Estimated by a model fitted to DFT

ML-estimated HSE06 predicts that Nb on Hf's site next to interstitial Li in monoclinic HfO2 has a binding energy for all-neutral constituents of 1.45 eV.
surrogate HSE06 predicts that the Be_i-F_i pair in 4H-SiC (P63mc) (remark: shallow levels aren't counted) has a position of the +1/-1 level above the VBM of 2.63 eV.
surrogate HSE06 predicts that molybdenum at a zinc site next to scandium in place of one zinc atom in zinc-blende ZnSe (F-43m) has an energy gain upon Mo_Zn(0) + Sc_Zn(+1) → Mo_Zn–Sc_Zn(+1) of 0.18 eV.
estimated HSE06 gives the nearest-neighbour configuration of the N_i defect and interstitial F in monoclinic ZrO2 (P21/c) (remark: shallow levels aren't counted) a transition level above valence band (+1/0) of 2.22 eV.
surrogate HSE06 predicts that the Fe_Ge-Na_i complex in α-quartz GeO2 has a complex binding energy, Fe_Ge(-1) + Na_i(+1) → Fe_Ge–Na_i(0) of 1.08 eV.
ML-predicted HSE06 predicts that a nearest-neighbor pair of a Na atom at an interstitial site and substitutional Zr on the Si sublattice in beta-Si3N4 (P63/m) has a binding energy (positive if they attract) (Zr_Si(-1) + Na_i(+1) → Zr_Si–Na_i(0)) of 1.02 eV.
ML-HSE06 gives the first-neighbour pair formed by Li at an interstitial site and F at an interstitial site in wurtzite GaN (remark: shallow levels aren't counted) a transition level above valence band (+2/0) of 0.28 eV.
surrogate r2SCAN predicts that N_int^-1 in Ga2O3 (C2/m) (β-phase) has a migration barrier of 1.3 eV.
ML-estimated HSE06 predicts that the Ti_Al substitutional defect adjacent to substitutional F on the O site in rhombohedral LaAlO3 has a binding energy with the Fermi level at mid-gap of -0.14 eV.
estimated HSE06 gives substitutional Zn on the Ga site directly beside an interstitial As atom in zinc-blende GaAs (remark: shallow levels aren't counted) a transition level above valence band (+2/+1) of 0.02 eV.
surrogate HSE06 gives Pt on Si's site next to Zr on Si's site in diamond cubic Si (Fd-3m) a binding energy at E_F = the conduction band's bottom of 0.53 eV.
estimated HSE06 gives Re on Al's site next to interstitial H in wurtzite AlN an energy released by the reaction Re_Al(0) + H_i(+1) → Re_Al–H_i(+1) of 1.44 eV.